Estimates for ideal, clean interfaces

ML-predicted r²SCAN+rVV10 run on Pm-3m TiRu(110) on Immm Ti3B4(001) finished: W_sep = 3.7 J/m²
ML-predicted r²SCAN+rVV10 run on P21/m HfTe3(001) on Fm-3m Co2MnGe(110) finished: W_sep = 1.8 J/m²
ML-predicted r²SCAN+rVV10 run on CuAu(101)/Ti₂N(111) interface (remark: this method has passed no lab check, and failed one on pairs that react) finished: W_sep = 2.6 J/m²
ML-predicted r²SCAN+rVV10 run on Pd(111) on YAlO3(100) (orthorhombic perovskite structure) (remark: this method failed a lab check: a work of adhesion's change between two substrates) finished: W_sep = 1.4 J/m²
ML-predicted r²SCAN+rVV10 run on LuMg(100) (Pm-3m) on a CaCN₂(01-12) (R-3m) substrate (remark: this method failed a lab check: work of separation) finished: W_sep = 1.2 J/m²
ML-predicted r²SCAN+rVV10 run on Sn(110) (I4₁/amd) on a Na₃P(0001) (P6₃/mmc) substrate (remark: this method failed a lab check: work of separation) finished: W_sep = 1 J/m²
ML-predicted r²SCAN+rVV10 run on I4/mmm TiAl3(112) on I4/mmm Na2HgO2(001) (remark: this method failed a lab check: work of separation) finished: W_sep = 0.9 J/m²
ML-predicted r²SCAN+rVV10 run on PdSb₂(110) (Pa-3) on a ZrB₂(10-11) (P6/mmm) substrate finished: W_sep = 2.4 J/m²
ML-predicted r²SCAN+rVV10 run on Fd-3m SrPd2(111) on Pm-3m TiIr3(111) finished: W_sep = 3 J/m²
ML-predicted r²SCAN+rVV10 run on I4/m Nb4N5(001) on Pm-3m AuZn(100) finished: W_sep = 1.9 J/m²
ML-predicted r²SCAN+rVV10 run on GaN(10-10) (P6₃mc) on a K₃Bi(10-10) (P6₃/mmc) substrate finished: W_sep = 0.9 J/m²
ML-predicted r²SCAN+rVV10 run on IrGe(001) (Pnma) on a TiAl₃(001) (I4/mmm) substrate finished: W_sep = 3.4 J/m²
ML-predicted r²SCAN+rVV10 run on Ir(111) (Fm-3m) on a KErTe₂(10-14) (R-3m) substrate (remark: this method failed a lab check: work of separation) finished: W_sep = 1.6 J/m²
ML-predicted r²SCAN+rVV10 run on Ni₃Sn₄(001) (C2/m) on a PtCoO₂(0001) (R-3m) substrate finished: W_sep = 4.4 J/m²
ML-predicted r²SCAN+rVV10 run on HfTe₃(001) (P2₁/m) on a Fe(110) (Im-3m) substrate finished: W_sep = 1.6 J/m²
ML-predicted r²SCAN+rVV10 run on TiRu(100) (Pm-3m) on a Nb₃Sn(111) (Pm-3n) substrate finished: W_sep = 4.4 J/m²